Estimated by a model fitted to DFT

- Cmcm YSi(001) on F-43m BAs(110): ML-predicted r²SCAN+rVV10 (remark: this method failed a lab check: work of separation) work of interfacial separation 1.4 J/m^2
- film of platinum digermanide (010) on rubidium selenide (111): ML-predicted r²SCAN+rVV10 (remark: this method failed a lab check: work of separation) work of interfacial separation 0.35 J/m^2
- film of scandium monosulfide (100) on antimony selenide (101): ML-predicted r²SCAN+rVV10 (remark: this method failed a lab check: work of separation) work of interfacial separation 0.68 J/m^2
- film of RbNdSe2(10-14) on cubic copper(I) iodide (110): ML-predicted r²SCAN+rVV10 work of interfacial separation 0.4 J/m^2
- C2/m Pt3Si(110) on P-3m1 Ti2O(10-10): ML-predicted r²SCAN+rVV10 work of interfacial separation 5.31 J/m^2
- film of chromium antimonide (0001) on silver(100): ML-predicted r²SCAN+rVV10 work of interfacial separation 1.46 J/m^2
- R-3m PdCoO2(0001) on P63/mmc GaS(0001): ML-predicted r²SCAN+rVV10 (remark: this method failed a lab check: work of separation) work of interfacial separation 1.85 J/m^2
- film of PtAl(100) on LaRu2(100): ML-predicted r²SCAN+rVV10 work of interfacial separation 2.96 J/m^2
- C2/m CuAl(11-2) on Im-3m Ta(100): ML-predicted r²SCAN+rVV10 work of interfacial separation 3.86 J/m^2
- film of Co2MnSi(110) on Sc5Si3(10-10): ML-predicted r²SCAN+rVV10 work of interfacial separation 3.62 J/m^2
- film of aluminum(111) on vanadium nitride (100): ML-predicted r²SCAN+rVV10 work of interfacial separation 1.32 J/m^2
- film of titanium ditelluride (0001) on Cu6Sn5(100): ML-predicted r²SCAN+rVV10 work of interfacial separation 0.6 J/m^2
- film of ScPd3(100) on neodymium scandate (100): ML-predicted r²SCAN+rVV10 (remark: this method failed a lab check: work of separation) work of interfacial separation 1.82 J/m^2
- film of cobalt disulfide (100) on strontium oxide (100): ML-predicted r²SCAN+rVV10 (remark: this method failed a lab check: work of separation) work of interfacial separation 0.73 J/m^2
- film of Cu3Sn(001) on silver gallium selenide (110): ML-predicted r²SCAN+rVV10 (remark: this method failed a lab check: work of separation) work of interfacial separation 0.94 J/m^2
- film of tetragonal barium titanate (100) on Ca4P2O(001): ML-predicted r²SCAN+rVV10 work of interfacial separation 1.61 J/m^2
- film of VTc(100) on β-W(111): ML-predicted r²SCAN+rVV10 work of interfacial separation 5.83 J/m^2
- cubic perovskite-type SrVO3(110) with an yttrium(0001) overlayer: ML-predicted r²SCAN+rVV10 (remark: this method has passed no lab check, and failed one on pairs that react) work of separation (WoS) 2.71 J/m^2
- film of indium arsenide (110) on yttrium fluoride (010): ML-predicted r²SCAN+rVV10 work of interfacial separation 0.43 J/m^2
- film of hexagonal niobium nitride (10-10) on barium germanate (001): ML-predicted r²SCAN+rVV10 (remark: this method failed a lab check: work of separation) work of interfacial separation 0.94 J/m^2
- film of beryllium(0001) on trivanadium silicide (100): ML-predicted r²SCAN+rVV10 work of interfacial separation 3.4 J/m^2
- film of iridium oxide (110) on CaTi2O4(001): ML-predicted r²SCAN+rVV10 work of interfacial separation 2.65 J/m^2
- film of titanium trialuminide (001) on Cu3Au(111): ML-predicted r²SCAN+rVV10 work of interfacial separation 3.25 J/m^2
- film of Y5Si3(10-10) on indium(101): ML-predicted r²SCAN+rVV10 work of interfacial separation 2.17 J/m^2
- film of dinickel boride (101) on tungsten disulfide (0001): ML-predicted r²SCAN+rVV10 (remark: this method failed a lab check: work of separation) work of interfacial separation 1.03 J/m^2
- Pnma Cr3C2(001) on I-42d CuInSe2(103): ML-predicted r²SCAN+rVV10 (remark: this method failed a lab check: work of separation) work of interfacial separation 2.64 J/m^2
- Fm-3m TaC(100) on Fm-3m Co(110): ML-predicted r²SCAN+rVV10 work of interfacial separation 2.78 J/m^2
- P-3m1 HfTe2(0001) on Pm-3m VIr3(111): ML-predicted r²SCAN+rVV10 work of interfacial separation 1.16 J/m^2
- Cmcm InI(111) on I-42d MgGeP2(110): ML-predicted r²SCAN+rVV10 work of interfacial separation 0.66 J/m^2
- film of silver iodide (100) on potassium hexachloroplatinate (100): ML-predicted r²SCAN+rVV10 work of interfacial separation 0.29 J/m^2
- film of titanium aluminide (101) on strontium(0001): ML-predicted r²SCAN+rVV10 work of interfacial separation 1.71 J/m^2
- Pm-3n V3Sb(100) on Pnma GeS(100): ML-predicted r²SCAN+rVV10 (remark: this method failed a lab check: work of separation) work of interfacial separation 2.29 J/m^2